These calculated values have been blurred a little, so none is exact.

Going by approximate r2SCAN with HSE06 band edges, the electron barrier for the NiGe/β-Ga2O3 (100) interface (remark: this method failed its lab check) should be about 0.2 eV.
If you need the electron barrier for V3Ge (110) [Pm-3n]/LiZnN (110) [F-43m] (remark: this method failed a lab check: a barrier's change between two metals on one substrate), approximate r2SCAN+rVV10 with HSE06 band edges gives about 0.6 eV.
Approximate r2SCAN+rVV10 with HSE06 band edges | P-6m2 LiPd(10-10) on I-42m Cu2ZnSiTe4(001) (remark: this method failed a lab check: a barrier's change between two metals on one substrate) | electron barrier | 0.52 eV
When the VPd2/InP (110) interface (remark: this method failed its lab check) is treated with approximate r2SCAN with HSE06 band edges, the electron barrier is about 0.5 eV.
Our approximate r2SCAN with HSE06 band edges estimate of the electron barrier for LaS on ZnO(0001) (remark: this method failed its lab check) is about 0.71 eV.
For the PtSi/N-terminated diamond (001) interface (remark: this method failed its lab check), the electron barrier expected from approximate r2SCAN with HSE06 band edges is 3.3 eV.
